Estimated by a model fitted to DFT

With surrogate HSE06, we obtain for substitutional tin on the gallium site paired with copper at an interstitial site (Sn_{Ga}–Cu_{i}) in beta-gallia (C2/m) (remark: shallow levels aren't counted) a (3+/2+) thermodynamic transition level above the valence band edge of 1.44 eV. With ML-predicted r2SCAN, we obtain for Si migration by the vacancy mechanism in ZnSe (F-43m) (zinc-blende, on Zn's site, paired with a vacancy of Zn, charge -2) a migration barrier of 1.69 eV. Calculations on a carbon antisite on the silicon site paired with substitutional strontium on the silicon site (C_{Si}–Sr_{Si}) in 4H-carborundum (P63mc) with ML-HSE06 yield a pairing energy (positive if bound) for C_{Si}⁰ + Sr_{Si}⁻ → (C_{Si}–Sr_{Si})⁻ of 1.16 eV. Calculations on Ga on N's site next to interstitial N in wurtzite GaN (P63mc) with surrogate HSE06 yield a pairing energy (positive if bound) for Ga_{N}³⁺ + N_{i}⁺ → (Ga_{N}–N_{i})⁴⁺ of 1.59 eV. With ML-predicted HSE06, we obtain for substitutional lithium on the titanium site paired with substitutional niobium on the titanium site (Li_{Ti}–Nb_{Ti}) in anatase titanium(IV) oxide (I41/amd) (remark: shallow levels aren't counted) a (+/0) thermodynamic transition level below the conduction band edge of 2.43 eV. With ML-estimated HSE06, we obtain for substitutional phosphorus on the hafnium site paired with fluorine at an interstitial site (P_{Hf}–F_{i}) in monoclinic hafnium dioxide (remark: shallow levels aren't counted) a (+/0) thermodynamic transition level above the valence band edge of 0.94 eV. With estimated HSE06, we obtain for substitutional lanthanum on the aluminum site paired with chromium at an interstitial site (La_{Al}–Cr_{i}) in corundum (aluminium oxide) (remark: shallow levels aren't counted) a (4+/3+) thermodynamic transition level below the conduction band edge of 8.09 eV. Calculations on hafnium diffusing interstitially in diamond-cubic elemental silicon (Fd-3m) (charge state +2) with ML-r2SCAN yield a migration barrier of 1.97 eV.